compound; symmetry; system; method; remark; result
La5SnGe2; I4/mcm; (301) surface; ML-RPBE; -; O adsorption energy (RPBE) -3.25 eV
CdP₂; P4₃2₁2, No. 96; cadmium-site indium (In_Cd); an ML model of the study of a defect (r²SCAN, against HSE06's band edges); further charges may be stable; ΔHf of the defect at EF = E_VBM + Eg/2 in its most favorable growth limit 0.35 eV
LiNb6Cl19; Pmma; -; ML-HSEsol; -; estimated band-gap energy 1.23 eV
BaMgAsF; P4/nmm, No. 129; barium-site potassium (K_Ba); ML-HSE06; further charges may be stable; trap level Et − Ev (0/1−) 0.02 eV
non-crystalline Ge₀.₀₅Sb₀.₂₉Se₀.₆₆; -; -; ML-r²SCAN+rVV10; a learned potential made the glass; E 18.5 GPa
Al0.9375Ga0.0625As/In0.3125Al0.125Ga0.5625As0.625P0.375 on InAs(001); -; -; ML-HSE06 + SOC; this method failed a lab check; conduction band lineup (In₀.₃₁₂₅Al₀.₁₂₅Ga₀.₅₆₂₅As₀.₆₂₅P₀.₃₇₅ measured from Al₀.₉₃₇₅Ga₀.₀₆₂₅As) -0.34 eV
4H-SiC/a-P₀.₉Si₀.₁O₂.₄₅ interface; -; -; ML-r²SCAN with hybrid band edges; "a learned potential made the glass; this method failed a lab check"; conduction band lineup (P₀.₉Si₀.₁O₂.₄₅ measured from 4H-SiC) 4.67 eV
non-crystalline Ti₀.₄₈Hf₀.₃₈Al₀.₁₄O₁.₉₃; -; -; ML-r²SCAN+rVV10; a learned potential made the glass; ΔE_form -3.46 eV per atom
La₂₁Zn₃SnO₃₅(100) surface; P-43m, No. 215; -; ML-r²SCAN+rVV10; -; surface energy per unit area 0.93 J m-2
Zr₂Te₉Ge₈; P-31m, No. 162; -; ML-r2SCAN; -; intraband plasma energy at the r2SCAN level 1.08 eV
La₂NbAl₁₄Bi₂Pt₂; R-3m, No. 166; -; ML-r2SCAN; -; Drude plasma frequency 3.11 eV
Sc₁₆Ga₇Ir; P6₃/mmc, No. 194; one gallium and one scandium atom with their lattice sites swapped, charge: 0; ML-r2SCAN; -; formation energy of a pair of neighbouring anti-site defects 1.76 eV